Estimated by a model fitted to DFT

Task: estimate the ML-predicted r²SCAN+rVV10 result for LaOBr(001) covered by Rh(001) (remark: this method failed a lab check: a work of adhesion's change between two substrates).
Answer: work of separation 0.8 J/m²